According to ML-DFT (r2SCAN), AuZn on top of AlP(001) has an interface energy of 0.74 J/m².